We used a machine-learned model to estimate what the named method would give for every value below; these are not calculations or measurements. Some random noise has been added.

Checked the estimated r2SCAN segregation energy (energy change on moving the dopant from inside the semiconductor to its most stable interface site) for the Co_i defect at the interface that Si(001) forms with Ta2Si (remark: an idealized interface) and got -2.5 eV.
Here the interfacial dopant segregation energy for one F atom in an interstitial position at the junction of PdGe and Si(001) (remark: an idealized interface) is given by estimated r2SCAN as -0.8 eV.
What does estimated r2SCAN give for the interfacial segregation energy of the Sc_i defect at the amorphous In0.9P0.1O1.6/Si(001) interface (remark: an idealized interface; a learned potential made the glass)? -6.0 eV.
The entry for a single Co interstitial at the interface of Si(001) with an overlayer of Rh (remark: an idealized interface) records the estimated r2SCAN segregation energy per dopant atom as -1.9 eV.
Within the estimated r2SCAN approximation, the interface segregation energy (referenced to the dopant inside the semiconductor, negative if the best interface site attracts it) for the Al_i defect where Hf meets Ge(001) (remark: an idealized interface) takes the value -2.95 eV.
Within estimated r2SCAN, the dopant segregation energy (positive if the dopant prefers the semiconductor interior to every interface site) for an interface between amorphous Ca0.8Ge0.2O1.2 and SiGe(001) containing a single Cr interstitial (remark: an idealized interface; a learned potential made the glass) comes to about -1.36 eV.
